At the ML-r²SCAN level, Ag7Al3Sr2 (P2/m) shows a least unscreened plasma energy over polarisations of 4.62 eV.

According to ML-r²SCAN + spin-orbit coupling, Mg2SnCl6 (Pcc2) has a conduction spin splitting of 22.8 meV.

According to ML-r²SCAN, Fe7NbNi14Pd2Pt48 (P1) has an elastic constant (C13) of 183 GPa.

At the ML-r²SCAN level, Ba12Cu4Er7Sn7 (R3) shows a states at Fermi level of 0.466 per eV per atom.